Values estimated by a neural network for real and hypothetical materials (not calculations):

Formula & Space group & Case & Method & Remark & Result \\
\hline
Mg(0001) on a B-terminated HfB$_{2}$(0001) substrate & - & - & ML-r2SCAN+rVV10 & this method failed a lab check & work of separation 3.74 J/m² \\
Dy$_{7}$Sc$_{8}$AlAs$_{4}$S$_{8}$ & R$\bar{3}$m & - & ML-DFT-r2SCAN & - & phonon-limited resistivity at 300 K 40.9 μΩ cm \\
Pnnm InS(010) on Pm-3m ZrRh3(100) & - & - & ML-r2SCAN+rVV10 & this method failed a lab check & work of separation 3.29 J/m² \\
amorphous Sb70Sr22Y8 oxynitride with 36% N & - & - & ML-DFT-r2SCAN & a learned potential made the glass & formation energy -1.55 eV/atom \\
Sr$_{2}$Sb$_{2}$Al & Fdd2 & - & ML-DFT-r2SCAN & - & bulk modulus 36.8 GPa \\
zinc tin diarsenide & I$\bar{4}$2d & tin antisite on the zinc site ($\mathrm{Sn_{Zn}}$) & ML-DD-RSH-CAM & further charges may be stable & transition level above valence band (+1/0) 0.84 eV \\
B$_{0.1}$Al$_{0.9}$N/4H-SiC & - & - & ML-r2SCAN with hybrid band edges & a learned potential made the glass; this method failed a lab check & electron barrier 0.43 eV \\
film of Re$_{3}$Ru on HfO$_{2}$ & - & - & ML-DFT-r2SCAN & a learned potential made the glass; this method failed a lab check & effective work function 4.18 eV \\
rubidium beryllium borate fluoride & R$\bar{3}$c & temp. 300 K & ML-DFT-r2SCAN & - & isotopically pure lattice thermal conductivity 3.5 W/(m K) \\
β-Al$_{1.25}$In$_{0.25}$Ga$_{0.5}$O$_{3}$/β-Al$_{1.25}$In$_{0.5}$Ga$_{0.25}$O$_{3}$ heterostructure on β-AlGaO$_{3}$(010) & - & - & an ML model of a dielectric-dependent hybrid+SOC & this method failed a lab check & electron barrier from the first layer into the second -0.43 eV \\
Sc$_{2}$Hf$_{3}$N$_{4}$ & P$\bar{3}$m1 & paired Hf-on-Sc and Sc-on-Hf antisites, charge: 0 & ML-DFT-r2SCAN & - & energy to exchange two nearby atoms -0.27 eV \\
P4/nmm HfSiS(001) on a F$\bar{4}$3m BAs(110) substrate & - & - & ML-r2SCAN+rVV10 with HSE06 band edges & this method failed a lab check & electron barrier 1.19 eV \\
amorphous B65Ge35 oxide & - & - & ML-r2SCAN with HSE06's shift & a learned potential made the glass; this method failed a lab check & estimated Tauc gap 6.12 eV \\
Rh(110)–1L-ZrS$_{2}$ interface & - & - & ML-r2SCAN+rVV10 with HSE06 band edges & this method failed a lab check & electron barrier 0.65 eV \\
NdPdBr & P-3m1 & neutral Pd vacancy, Pd-rich & ML-r2SCAN+rVV10 & - & defect formation energy 0.99 eV \\
Cl solute in Al at 800 K & - & - & ML-DFT-r2SCAN & - & free energy of segregation to grain boundaries -1.39 eV \\